# ML estimates for possibly hypothetical materials (not calculations)

With ML-r²SCAN+rVV10 with HSE06 band edges, we obtain for nitrogen replacing oxygen in CrAgO2 in P-421m, #113 (defect formation energy minimized over growth conditions) (remark: further charges may be stable) a formation energy with Fermi level in mid gap of 3.73 eV. Calculations on melt-quenched amorphous In2O3/Ga2O3/SiO2-doped SnO2 (15 mol% In2O3, 4.8 mol% Ga2O3 and 4.8 mol% SiO2) with ML-r²SCAN+rVV10 (remark: a learned potential made the glass) yield a density of 6.43 g/cm³. Calculations on a (001)-oriented surface of Au8Ge2Bi in C2/m, #12 with ML-DFT (r2SCAN) yield a surface energy of 0.55 J/m2. With ML-r²SCAN+rVV10, we obtain for FeRuP4 in P2/m, #10 a formation energy of -0.57 eV/atom. With ML-r²SCAN+rVV10, we obtain for the (001) surface of Rb2SrF4 in Pbam a surface energy of 0.40 J/m2. With ML-r²SCAN+rVV10, we obtain for a (105)-oriented surface of SrCuSb2 in I4/mmm, #139 a surface energy of 0.72 J/m2. With ML-hybrid DFT (HSE06), we obtain for V15In18Tc5C27 in C2/c, #15 an estimated band gap of 0.00 eV. With ML-r²SCAN+U, we obtain for Ba2Sr2MnF10 in C2/m an electron effective mass of 0.60 m_e. With ML-HSE06+SOC, we obtain for the interface of AlxGa1−xAs (x = 0.8125) with germanium (substrate: GaAs(001)) (remark: this method failed a lab check) a hole barrier from the first layer into the second of -1.11 eV. Calculations on Sr3V2O7 in I4/mmm, #139 with ML-PBEsol+U yield a static dielectric constant of 54.2. With ML-DFT (r2SCAN), we obtain for BaPt2Al in P63/mmc, #194 a bulk modulus of 75 GPa. Calculations on Y3Mg3PtCu2 in P-62m, #189 with ML-DFT (r2SCAN) yield a plasma frequency of 3.77 eV. With ML-r²SCAN+rVV10, we obtain for a single yttrium impurity atom in bismuth (Bi) in R-3m, #166 a heat of solution from its element of -0.85 eV. Calculations on antimony telluride (0001) on top of Ag2BaGeS4(001) with ML-r²SCAN+rVV10 with HSE06 band edges yield a valence offset (film less substrate) of 0.40 eV. Calculations on Tl2AgU3S8 in P-62m with ML-r²SCAN+rVV10 yield an estimated band gap of 0.04 eV. Calculations on Ba4PtCu3 in Pmm2, #25 with ML-DFT (r2SCAN) yield an estimated band gap of 0.00 eV. Calculations on LiIn7V7O28(ClO4) in P1 with ML-r²SCANh yield an estimated band gap of 3.85 eV. Calculations on melt-quenched amorphous SiO2-P2O5-MgO (16.8 mol% MgO and 11.7 mol% P2O5, balance SiO2) with ML-r²SCAN with HSE06's shift (remark: a learned potential made the glass; this method failed a lab check) yield an estimated Tauc gap of 7.22 eV. Calculations on the antimony(01-12)/1L-α-In2Se3 (tetrahedral indium down) contact with ML-r²SCAN+rVV10 with HSE06 band edges (remark: this method failed a lab check) yield an electron barrier of 0.35 eV. With ML-DFT (r2SCAN), we obtain for La6Y9Al10Si9S6 in Pm-3m, #221 a plasma frequency of 2.36 eV. Calculations on nickel diantimonide on an O-terminated diamond(001) substrate with ML-r²SCAN with HSE06 band edges (remark: this method failed a lab check) yield an electron barrier of 3.00 eV. Calculations on CuAuSn2Se4 in Fmm2, #42 with ML-r²SCAN+rVV10 yield an estimated band gap of 0.00 eV. Calculations on KAcHfO4 in I4mm, #107 with ML-DFT (r2SCAN) yield an electronic permittivity by r2SCAN of 3.84. Calculations on C15In23NO5 in P1, #1 with ML-hybrid DFT (HSE06) yield an estimated band gap of 0.00 eV.